Source of all values: a machine-learned model estimating the named method's output, not calculations or measurements. Some random noise has been added.

In the estimated HSE06 description of a single vanadium atom replacing Ga adjacent to the Li_i defect in zinc-blende GaAs, the pair binding energy (energy of the isolated neutral defects minus that of the neutral pair) is 0.9 eV.
For the neutral binding energy (referenced to the two isolated neutral defects, positive if pairing is favoured) of an extra W atom between lattice sites next to Cu on the Si sublattice in orthorhombic Si2N2O, estimated HSE06 yields 6.06 eV.
The estimated HSE06 neutral-pair binding energy for the first-neighbour pair formed by substitutional Br on the S site and substitutional Co on the Mo site in monolayer MoS2 is 2.7 eV.
Within the estimated HSE06 approximation, the complex binding energy (sum of the two neutral formation energies minus that of the neutral pair) for the Ta-on-Mo substitution paired with substitutional C on the Mo site at nearest-neighbour distance in monolayer MoS2 takes the value about 0.74 eV.
We report the estimated HSE06 pair binding energy (energy of the isolated neutral defects minus that of the neutral pair) for substitutional As on the N site and H substituting for N in adjacent positions in the wurtzite GaN lattice as 0.87 eV.
